Properties predicted by machine learning for possibly hypothetical materials (not simulated directly):

Sr2SiSe4 (space group P21/m), Sr vacancy | ML-hybrid DFT (HSE06) (remark: further charges may be stable) | transition level ε(0/+) measured down from the CBM 2.94 eV
strontium selenide (SrSe) (space group Fm-3m), interstitial hydrogen | ML-r2SCAN+rVV10 with HSE06 band edges (remark: further charges may be stable) | transition level ε(0/+) measured down from the CBM 1.33 eV
ordered AgIn<sub>0.5</sub>Ga<sub>0.5</sub>O<sub>2</sub> (space group P-3m1), interstitial copper | ML-r2SCAN with HSE06 band edges (remark: further charges may be stable) | transition level ε(0/+) measured down from the CBM 0.04 eV
Ca1 Mg1 O2 (space group R-3m), gold on the calcium site | ML-hybrid DFT (HSE06) (remark: further charges may be stable) | transition level ε(0/+) measured down from the CBM 4.04 eV
AlN (space group F-43m), V on Al's site | ML-hybrid DFT (HSE06) (remark: further charges may be stable) | transition level ε(0/+) measured down from the CBM 1.96 eV
C<sub>3</sub>H<sub>6</sub>ON<sub>2</sub> (space group I4<sub>1</sub>/a), native oxygen interstitial | ML-hybrid DFT (HSE06) (remark: further charges may be stable) | transition level ε(0/+) measured down from the CBM 5.53 eV
Sc2 Se2 Te1 (space group Immm), bromine on the selenium site | ML-r2SCAN+rVV10 with HSE06 band edges (remark: further charges may be stable) | transition level ε(0/+) measured down from the CBM 0.02 eV
ruthenium dioxide (RuO<sub>2</sub>) (space group Pbcn), dysprosium on the ruthenium site | ML-r2SCAN with HSE06 band edges (remark: further charges may be stable; 4f levels left out) | transition level ε(0/+) measured down from the CBM 1.07 eV